Surrogate-model predictions

ML-estimated r2SCAN+rVV10 run on Fe(110) on BN(0001) (layered boron nitride structure) (remark: this method failed its lab check) finished: work of separation = 0.8 J/m²
ML-estimated r2SCAN+rVV10 run on Sb(0001) on top of rock salt-type TiC(001) (remark: this method has passed no lab check, and failed one on pairs that react) finished: work of separation = 0.7 J/m²
ML-estimated r2SCAN+rVV10 run on Mn2Au(110) [I4/mmm] on top of Ta3B2(100) [P4/mbm] finished: work of separation = 3.5 J/m²
ML-estimated r2SCAN+rVV10 run on La2O3(110) [Ia-3] on top of CaSnO3(10-14) [R-3] finished: work of separation = 1.4 J/m²
ML-estimated r2SCAN+rVV10 run on ZrRh3(100) [Pm-3m] on top of Co2FeSi(100) [Fm-3m] finished: work of separation = 6.2 J/m²
ML-estimated r2SCAN+rVV10 run on Li(100) [Im-3m] on top of PbBrF(001) [P4/nmm] (remark: this method failed a lab check: work of separation) finished: work of separation = 0.5 J/m²
ML-estimated r2SCAN+rVV10 run on Rh(110) [Fm-3m] on top of Ba3P2O8(0001) [R-3m] (remark: this method failed a lab check: work of separation) finished: work of separation = 0.8 J/m²
ML-estimated r2SCAN+rVV10 run on PdCu3(110) [Pm-3m] on top of AlTi4N3(0001) [P63/mmc] finished: work of separation = 4.5 J/m²
ML-estimated r2SCAN+rVV10 run on PdHg(101) [P4/mmm] on top of Ti3AlC(110) [Pm-3m] finished: work of separation = 3.4 J/m²
ML-estimated r2SCAN+rVV10 run on Y5Si3(0001) [P63/mcm] on top of TiB2(10-11) [P6/mmm] finished: work of separation = 2.9 J/m²
ML-estimated r2SCAN+rVV10 run on PrCd(100) [Pm-3m] on top of CaO(100) [Fm-3m] (remark: this method failed a lab check: work of separation) finished: work of separation = 0.8 J/m²
ML-estimated r2SCAN+rVV10 run on RuAl(100) [Pm-3m] on top of V2C(110) [Pbcn] finished: work of separation = 6.4 J/m²
ML-estimated r2SCAN+rVV10 run on Y2C(0001) [R-3m] on top of PdHg(111) [P4/mmm] finished: work of separation = 3 J/m²
ML-estimated r2SCAN+rVV10 run on SmRh(100) [Pm-3m] on top of ScBO3(10-14) [R-3c] (remark: this method failed a lab check: work of separation) finished: work of separation = 1.4 J/m²
ML-estimated r2SCAN+rVV10 run on WSi2(001) [I4/mmm] on top of Cu3Au(100) [Pm-3m] finished: work of separation = 3.8 J/m²
ML-estimated r2SCAN+rVV10 run on Pnma CaSnO3(010) on Fm-3m CeO2(110) finished: work of separation = 1.6 J/m²